Approximate values: calculated results with some random noise added.

Modelling Mg-vacancy-assisted migration of Mg-site Sc in magnesium oxide (MgO) (1- charge state) with approximate HSE06, one finds that the migration barrier (in all three dimensions) is about 2.9 eV.
When P interstitial migration in zircon-type ZrSiO$_4$ (#141, 5+ charge state) (remark: r2SCAN's barrier changed by -0.30 eV from the smaller supercell to the larger, so it may not be converged in the cell's size; In r2SCAN a form with the displaced host atom further from the guest, or the host further rearranged, lies up to 0.6 eV below the lowest compact form) is treated with approximate HSE06, the migration barrier (along [0 0 1]) is about 1.35 eV.
The short answer is that the approximate r²SCAN migration barrier (in all three dimensions) for Si migration by the vacancy mechanism in TiO2 (P42/mnm, rutile, on Ti's site, paired with a vacancy of Ti, charge -4) is 1.4 eV.
If you need the migration barrier (in all three dimensions) for La interstitial migration in ordered zinc-blende SiGe (#216, 3+ charge state) (remark: In r2SCAN, at the highest saddle, a mostly empty level lies below the host's valence edge, so the defect may not quite hold this charge there; At the highest saddle the closed shell isn't the lowest electronic state), approximate HSE06 gives about 1.04 eV.
In approximate r²SCAN, the migration barrier (in all three dimensions) associated with F interstitial migration in rock-salt ZrN (#225) is about 1.8 eV.
What does approximate r²SCAN give for the migration barrier (in all three dimensions) of Ga interstitial migration in cuprite Cu$_2$O (#224, 1+ charge state)? 0.45 eV.
Q: What is the approximate r²SCAN migration barrier (in all three dimensions) for Sb interstitial migration in indium phosphide (InP) (3+ charge state)? A: 0.95 eV.
Turning to Cu interstitial migration in tetragonal SrTiO$_3$ (#140, 2+ charge state, unpaired electrons: 1), the approximate r²SCAN migration barrier (in all three dimensions) amounts to 1.30 eV.
The predicted migration barrier (in all three dimensions) for Ta interstitial migration in zinc telluride (ZnTe) (2+ charge state, unpaired electrons: 3) (remark: The search reached its limit of time before it had tried every likely hop, so a lower path is likelier than usual; If the spin changes on the way, to 1 unpaired electrons, the barrier in r2SCAN could be as low as 1.74 eV), using approximate r²SCAN, is about 2.05 eV.
With exchange and correlation described by approximate HSE06, the migration barrier (within the (0 0 1) plane) for Ge interstitial migration in bulk 2H-WS$_2$ (#194, neutral charge state) (remark: r2SCAN's barrier changed by -0.12 eV from the smaller supercell to the larger, so it may not be converged in the cell's size) is about 1.12 eV.
